These calculated values have been blurred a little, so none is exact

| compound | space group | case | method | result |
|---|---|---|---|---|
| hafnium(IV) oxide | Pca2_1, No. 29 | Be_{i} migration, polar orthorhombic, 2+ charge state | approximate HSE06 | migration barrier along [0 0 1] 0.52 eV |
| C | Fd-3m | Co migration by the interstitial mechanism, diamond-cubic, charge +1, unpaired electrons: 2 | approximate r²SCAN | 3D migration barrier 0.98 eV |